At the ML-r2SCAN with HSE06's shift level, a-Zr₀.₆₉Hf₀.₃₁O₀.₈₁₉N₀.₇₈₇ (remark: a learned potential made the glass; this method failed a lab check) shows an estimated Tauc optical gap of 3.03 eV.
At the ML-HSE06 + spin-orbit coupling level, the SiGe (Ge fraction 0.8125)–SnGe (Ge fraction 0.5) heterointerface grown on Si₀.₂₅Ge₀.₇₅(001) (remark: this method failed a lab check) shows a ΔEc (Sn₀.₅Ge₀.₅ relative to Si₀.₁₈₇₅Ge₀.₈₁₂₅) of -0.24 eV.
At the ML-r²SCAN level, Ba3La2ZnPb3 (P63/mcm) shows a Drude plasma frequency of 1.10 eV.
According to ML-r2SCAN+U and HSE06, monoclinic Co₃O₄Ti (C2/m) has a static dielectric constant of 21.5.
According to ML-r²SCAN, YNi5 on c-BN(110) has an interface energy of 3.31 J m⁻².
At the ML-r²SCAN level, a (001) slab of triclinic AsMo₅O₂₄Sr₆ (P1̄) shows an E_vac − E_VBM of 6.09 eV.
At the ML-r2SCAN+rVV10 level, the (130) surface of LiZrPt (Cmcm) shows a work function of 3.62 eV.
According to ML-r²SCAN, amorphous Ni46Zr38Fe16 (remark: a learned potential made the glass; the modulus is about 15% above a fully relaxed glass's) has a tensile modulus of 97 GPa.
According to ML-r2SCAN+rVV10, amorphous Ge52Sb12Si8Te28 (remark: a learned potential made the glass) has a tensile modulus of 43.8 GPa.
According to ML-r2SCAN+rVV10, NiAl(110) on TiO2(001) (brookite structure) (remark: this method failed a lab check) has a work of separation W_sep of 1.12 J m⁻².
According to ML-r²SCAN, Mg8IrIn2 (Immm) has a bulk modulus of 52 GPa.
According to ML-HSE06, the (10-14) surface of ZnBeTeSe (R3m) (from the bulk band edges) has an E_vac − E_VBM of 5.58 eV.
According to ML-r2SCAN+rVV10 with HSE06 band edges, BaS₃ (001) (P4̄2₁m) on MgB₄ (001) (Pnma) has a ΔEv (BaS₃ relative to MgB₄) of -1.57 eV.
At the ML-HSE06 level, a chlorine substitutional on selenium in monoclinic GeLi₂Se₂ (P2₁/m) (remark: further charges may be stable) shows an E(0/+) - E_VBM of 1.06 eV.
According to ML-r²SCAN, the (01-12) surface of Al3Co3Se (P-3m1) has a surface energy σ of 1.04 J m⁻².
At the ML-r2SCAN with HSE06 band edges level, a CuS contact on F-terminated diamond (110) (remark: this method failed a lab check) shows an n-type Schottky barrier of 1.15 eV.
According to ML-r²SCAN, LaHf9NpN15 (P1) has a mh of 11.1 m_0.
At the ML-r2SCAN+rVV10 level, the (001) surface of Rb4NaVCrO4F8 (P21/m) shows an E_vac − E_VBM of 5.99 eV.
According to ML-HSE06 + spin-orbit coupling, the InAlSb (In fraction 0.375)–MgS heterointerface grown on GaSb(001) (remark: this method failed a lab check) has a ΔEv (In₀.₃₇₅Al₀.₆₂₅Sb relative to MgS) of 2.51 eV.
According to ML-HSE06, monoclinic Mn₄O₉W₂ (Cc) has a high-frequency dielectric constant of 5.32.
At the ML-r2SCAN+D3 level, a-As₁₂Sb₁₂Se₇₆ (remark: a learned potential made the glass) shows an energy of formation (E_form) of -0.01 eV per atom.
According to ML-r2SCAN+rVV10, Ti₃InN (100) (Pm3̄m) deposited on BAs (111)B (F4̄3m) (remark: this method failed a lab check) has a work of separation W_sep of 3.15 J m⁻².
At the ML-r2SCAN and r2SCAN+rVV10 level, Ag2ZnSiTe4 (I-42m) shows a high-frequency dielectric constant of 9.6.
At the ML-r²SCAN level, a (110) slab of tetragonal C₂Ta₅Zr (P4/mmm) shows a work function of 4.13 eV.